Estimated by a model fitted to DFT

Compound, Case, Functional, Complex binding energy for total charge +4 [eV]
alpha-Al2O3, Ge_Al-Cu_i pair, ML-HSE06, -1.41